Machine-learning estimates, not calculations

Q: What does ML-estimated r2SCAN+rVV10 give for hexagonal Tc(10-10) on a hexagonal VB2(10-11) substrate?
A: The ideal work of separation is 4.6 J/m².

Q: What does ML-estimated r2SCAN+rVV10 give for cubic RuSi(110) on a tetragonal Bi2MgO6(110) substrate?
A: The ideal work of separation is 4.88 J/m².

Task: estimate the ML-estimated r2SCAN+rVV10 result for cubic V(100) on a hexagonal BeO(10-10) substrate (remark: this method failed a lab check: work of separation).
Answer: ideal work of separation 1.22 J/m²

Task: estimate the ML-estimated r2SCAN+rVV10 result for tetragonal TlInSe2(100) on a rhombohedral CsICl2(10-11) substrate.
Answer: ideal work of separation 0.22 J/m²

Task: estimate the ML-estimated r2SCAN+rVV10 result for Pm-3m ScRh3(100) on Pm-3m TiRu(100).
Answer: ideal work of separation 5.73 J/m²

Task: estimate the ML-estimated r2SCAN+rVV10 result for tetragonal CoPt(101) on a cubic LaMg3(111) substrate.
Answer: ideal work of separation 3.35 J/m²

Task: estimate the ML-estimated r2SCAN+rVV10 result for cubic CuAu3(100) on an orthorhombic SrHfO3(101) substrate (remark: this method failed a lab check: work of separation).
Answer: ideal work of separation 1.44 J/m²

Q: What does ML-estimated r2SCAN+rVV10 give for P63/mmc Ta2AlC(0001) on Fm-3m LaH2(111)?
A: The ideal work of separation is 2.48 J/m².

Q: What does ML-estimated r2SCAN+rVV10 give for Pm-3m SmRh(110) on Pm-3m TiRe(111)?
A: The ideal work of separation is 3.71 J/m².

Q: What does ML-estimated r2SCAN+rVV10 give for cubic Pd(110) on a cubic K2Te(110) substrate (remark: this method failed a lab check: work of separation)?
A: The ideal work of separation is 1.25 J/m².

Task: estimate the ML-estimated r2SCAN+rVV10 result for cubic KCl(100) on a tetragonal K2PtCl4(001) substrate.
Answer: ideal work of separation 0.21 J/m²

Task: estimate the ML-estimated r2SCAN+rVV10 result for cubic YH2(111) on a monoclinic TaTe2(20-1) substrate.
Answer: ideal work of separation 1.38 J/m²

Task: estimate the ML-estimated r2SCAN+rVV10 result for cubic Mo3Ge(111) on a rhombohedral RbHoO2(0001) substrate (remark: this method failed a lab check: work of separation).
Answer: ideal work of separation 0.5 J/m²

Task: estimate the ML-estimated r2SCAN+rVV10 result for tetragonal TaRu(101) on an orthorhombic IrGe(001) substrate.
Answer: ideal work of separation 4.14 J/m²

Task: estimate the ML-estimated r2SCAN+rVV10 result for the Ti(0001)/HfN(001) (rock salt type) interface (remark: this method has passed no lab check, and failed one on pairs that react).
Answer: ideal work of separation 3.64 J/m²

Q: What does ML-estimated r2SCAN+rVV10 give for tetragonal NbIr(101) on a monoclinic MoTe2(001) substrate?
A: The ideal work of separation is 1.51 J/m².

Q: What does ML-estimated r2SCAN+rVV10 give for hexagonal Pt2Si3(0001) on a rhombohedral RbLaS2(0001) substrate (remark: this method failed a lab check: work of separation)?
A: The ideal work of separation is 0.3 J/m².

Task: estimate the ML-estimated r2SCAN+rVV10 result for orthorhombic ZnAs(100) on a rhombohedral LaAlO3(10-14) substrate.
Answer: ideal work of separation 0.72 J/m²

Task: estimate the ML-estimated r2SCAN+rVV10 result for hexagonal WS2(0001) on a rhombohedral AgScO2(11-20) substrate.
Answer: ideal work of separation 0.45 J/m²

Q: What does ML-estimated r2SCAN+rVV10 give for W(110) on CaSnO3(001) (orthorhombic perovskite structure) (remark: this method failed a lab check: a work of adhesion's change between two substrates)?
A: The ideal work of separation is 3.23 J/m².

Q: What does ML-estimated r2SCAN+rVV10 give for hexagonal BeO(10-10) on a tetragonal TaBO4(110) substrate?
A: The ideal work of separation is 0.61 J/m².

Q: What does ML-estimated r2SCAN+rVV10 give for cubic VN(100) on a cubic GaAs(100) substrate (remark: this method failed a lab check: work of separation)?
A: The ideal work of separation is 1.18 J/m².

Task: estimate the ML-estimated r2SCAN+rVV10 result for hexagonal Yb3Si5(10-11) on a trigonal ZrTe2(0001) substrate.
Answer: ideal work of separation 0.96 J/m²

Q: What does ML-estimated r2SCAN+rVV10 give for cubic ScPt3(110) on a W(110) (Im-3m) substrate?
A: The ideal work of separation is 5.2 J/m².

Task: estimate the ML-estimated r2SCAN+rVV10 result for Pm-3m HfIr3(100) on P63/mmc NbSe2(0001).
Answer: ideal work of separation 2.52 J/m²

Q: What does ML-estimated r2SCAN+rVV10 give for P63/mmc Sr(10-10) on Fmmm Cs2P3(111) (remark: this method failed a lab check: work of separation)?
A: The ideal work of separation is 0.5 J/m².

Q: What does ML-estimated r2SCAN+rVV10 give for rhombohedral Sb(0001) on a tetragonal WSi2(001) substrate?
A: The ideal work of separation is 0.99 J/m².

Task: estimate the ML-estimated r2SCAN+rVV10 result for hexagonal Nb2AlC(0001) on an orthorhombic BaCu2S2(101) substrate (remark: this method failed a lab check: work of separation).
Answer: ideal work of separation 3.06 J/m²

Q: What does ML-estimated r2SCAN+rVV10 give for tetragonal TiAl3(112) on an orthorhombic LaRh(010) substrate?
A: The ideal work of separation is 2.05 J/m².

Q: What does ML-estimated r2SCAN+rVV10 give for hexagonal Nb4AlC3(0001) on a monoclinic Pd5B2(100) substrate?
A: The ideal work of separation is 4.04 J/m².

Task: estimate the ML-estimated r2SCAN+rVV10 result for tetragonal MoO2(001) on a cubic CaSe(100) substrate (remark: this method failed a lab check: work of separation).
Answer: ideal work of separation 1 J/m²

Task: estimate the ML-estimated r2SCAN+rVV10 result for Fm-3m Pd(110) on I4/mmm SnF4(001) (remark: this method failed a lab check: work of separation).
Answer: ideal work of separation 0.53 J/m²